# Output of a DFT surrogate for known or invented materials

[ML-r2SCAN+rVV10] SrYScS4 (space group P2/m), at 300 K: median mean free path of heat-carrying phonons = 27.0 nm